These calculated values have been blurred a little, so none is exact

At the approximate HSE06 level, N on O's site next to Ta on Hf's site in HfO2 (space group Pca21) shows a complex binding energy (neutral defects, positive means attraction) of 3.43 eV.
According to approximate HSE06, B on Si's site next to Si on N's site in β-Si3N4 (space group P63/m) (remark: B_Si–Si_N(0) can rearrange into a lower defect; B_Si–Si_N can rearrange into a lower defect) has a complex binding energy (neutral defects, positive means attraction) of 4.29 eV.